Machine-learning estimates, not calculations

The (P_{C} + Sr_{C}) complex in 4H-carborundum was studied in ML-predicted HSE06 (remark: shallow levels aren't counted), where its transition level above valence band (+3/+2) equals 0.61 eV.
The (Li_{Al} + Sn_{Al}) complex in corundum (aluminum(III) oxide) was studied in ML-predicted HSE06 (remark: shallow levels aren't counted), where its transition level above valence band (0/-1) equals 1.07 eV.
The (Ba_{Zr} + F_{O}) complex in monoclinic zirconium(IV) oxide in P21/c was studied in ML-estimated HSE06 (remark: shallow levels aren't counted), where its transition level above valence band (+2/+1) equals 0.51 eV.
Within ML-HSE06, interstitial Fe next to interstitial Mn in 2H-WSe2 in P63/mmc (remark: shallow levels aren't counted) is found to have a transition level above valence band (+3/+2) of 0.45 eV.
Nb on Y's site next to Ti on Y's site in cubic Y2O3 in Ia-3 was studied in surrogate HSE06 (remark: shallow levels aren't counted), where its transition level above valence band (+2/+1) equals 3.52 eV.
A complex of N at an interstitial site and vanadium at an interstitial site in monoclinic hafnium(IV) oxide was studied in ML-estimated HSE06 (remark: shallow levels aren't counted), where its transition level above valence band (+5/+4) equals 1.08 eV.
Within estimated HSE06, the (I_{O} + W_{Hf}) complex in ordered Hf0.5Zr0.5O2 in Pc (ordered alloy structure) (remark: shallow levels aren't counted) is found to have a transition level above valence band (-2/-3) of 4.92 eV.
The (Y_{Ga} + F_{i}) complex in gallium mononitride (GaN) was studied in ML-estimated HSE06 (remark: shallow levels aren't counted), where its transition level above valence band (+1/0) equals 0.62 eV.
Interstitial H next to interstitial Na in α-quartz SiO2 in P3221 was studied in ML-predicted HSE06 (remark: shallow levels aren't counted), where its transition level above valence band (+2/0) equals 3.68 eV.
The (Ca_{Ce} + H_{i}) complex in cubic ceric oxide was studied in surrogate HSE06 (remark: shallow levels aren't counted), where its transition level above valence band (+1/-1) equals 0.86 eV.
The (Mg_{Si} + Mn_{i}) complex in β-trisilicon tetranitride was studied in ML-predicted HSE06 (remark: shallow levels aren't counted), where its transition level above valence band (+1/0) equals 1.05 eV.
Within surrogate HSE06, the (Mo_{Ga} + Te_{O}) complex in beta-gallium sesquioxide (remark: shallow levels aren't counted) is found to have a transition level above valence band (+1/0) of 3.1 eV.
The (Ca_{Ti} + Li_{Ti}) complex in rutile titanium(IV) oxide in P42/mnm was studied in estimated HSE06 (remark: shallow levels aren't counted), where its transition level above valence band (-3/-5) equals 1.13 eV.
The (As_{Zn} + Mg_{Zn}) complex in zinc monoxide (ZnO) was studied in surrogate HSE06 (remark: shallow levels aren't counted), where its transition level above valence band (+3/+2) equals 1.19 eV.
Within ML-predicted HSE06, Hf on In's site next to S on O's site in bixbyite In2O3 in Ia-3 (remark: shallow levels aren't counted) is found to have a transition level above valence band (+7/+5) of 0.52 eV.
The (Au_{Ge} + V_{Ge}) complex in zinc-blende Si0.5Ge0.5 (ordered alloy structure) was studied in ML-HSE06 (remark: shallow levels aren't counted), where its transition level above valence band (-1/-2) equals 0.78 eV.
Within ML-HSE06, the (Mg_{Sn} + K_{i}) complex in rutile tin(IV) oxide in P42/mnm (remark: shallow levels aren't counted) is found to have a transition level above valence band (+1/0) of 0.69 eV.
Within ML-estimated HSE06, the (C_{Si} + Co_{i}) complex in elemental silicon (Si) (remark: shallow levels aren't counted) is found to have a transition level above valence band (+1/0) of 0.9 eV.
The (C_{B} + Cl_{i}) complex in c-boron nitride was studied in ML-predicted HSE06 (remark: shallow levels aren't counted), where its transition level above valence band (+1/0) equals 3.24 eV.
Within ML-estimated HSE06, a complex of H at an interstitial site and vanadium at an interstitial site in 2H-moly disulfide (remark: shallow levels aren't counted) is found to have a transition level above valence band (+1/0) of 1.05 eV.
Within surrogate HSE06, the (S_{C} + Li_{i}) complex in cubic diamond (carbon) (remark: shallow levels aren't counted) is found to have a transition level above valence band (+2/+1) of 1.62 eV.
Within estimated HSE06, the (B_{La} + V_{La}) complex in A-type lanthanum sesquioxide (remark: shallow levels aren't counted) is found to have a transition level above valence band (0/-1) of 1.19 eV.
In on W's site next to Re on W's site in 2H-WS2 in P63/mmc was studied in ML-estimated HSE06 (remark: shallow levels aren't counted), where its transition level above valence band (0/-1) equals 0.05 eV.
The (Be_{Ga} + Li_{In}) complex in CuAu-I ordered In0.5Ga0.5As in P-4m2 (ordered alloy structure) was studied in estimated HSE06 (remark: shallow levels aren't counted), where its transition level above valence band (-2/-3) equals 0.63 eV.